Machine-learning estimates for known or invented materials (not first-principles results):

Compound  Symmetry  Theory  Shear modulus [GPa]
Hf1 N2 Ti2  Immm  ML-r2SCAN+rVV10  143
Cs6 K4 Se3 Tl2  P-42m  ML-DFT-r2SCAN  4.86
Ca1 Fe17 Nd3 O31  P3m1  ML-r2SCAN+U  69
Pd3 Pt1  Pm-3m  ML-DFT-r2SCAN  56
Al4 Ge2 K9 P3 Sb2  P3m1  ML-r2SCAN+rVV10  15.8
Ga4 O1 Se3  P21  ML-r2SCAN+rVV10  19.6
Mn1 Mo2 Ni4 W1  Amm2  ML-DFT-r2SCAN  102
Ti2ZrAu6  P6222  ML-DFT-r2SCAN  49.0
Cu1 Lu1 O3  Pnma  ML-DFT-r2SCAN  72
Cu5 Ga1 Mn2 Rh2 Te4  Cm  ML-DFT-PBEsol  28.5
H3 N2 Sc3  R-3m  ML-DFT-r2SCAN  108
Ca1 O4 Ti3  C2/m  ML-DFT-r2SCAN  106
Ag15 Ca2 P2 Pd10  C2/m  ML-DFT-r2SCAN  31.0
Y4HfN5  I4/m  ML-r2SCAN+rVV10  146
YMn2GaIrPd2  R-3m  ML-DFT-r2SCAN  50
Al6 Fe1 Ge4 S12  I-43m  ML-r2SCAN+rVV10  27.3